Learned estimates of DFT results (not first-principles results).

A dilute Ag solute in Ta (Im-3m) was studied in ML-r²SCAN, where its solution enthalpy referenced to the pure solute element equals 1.00 eV. Within ML-r²SCAN, a dilute Au solute in Rh (Fm-3m) is found to have a solution enthalpy referenced to the pure solute element of 0.79 eV.